# Values estimated by a neural network for possibly hypothetical materials (not simulated directly)

Crystal & Space group & System & Method & Remark & Result \\
\hline
ZnInPSe & R3m & - & ML-r2SCAN shifted to the HSE06 gap & - & direct absorption edge (α = 1 μm⁻¹) 1.76 eV \\
CsAlCr2O8 & C2/m & Cr vacancy & ML-DD-RSH-CAM & further charges may be stable & (-/0) thermodynamic transition level below the conduction band edge 0.96 eV \\
C$_{14}$H$_{6}$Rb$_{2}$O$_{18}$La$_{2}$ & P$\bar{1}$ & - & ML-r2SCAN+rVV10 shifted to the HSE06 gap & - & refractive index at 589 nm 1.76 \\
Co$_{5}$Sb$_{6}$Te$_{6}$Rh$_{2}$O$_{12}$F$_{48}$ & P$\bar{1}$ & - & ML-r2SCAN+U+rVV10 & - & Pugh ratio (K/G) 1.96 \\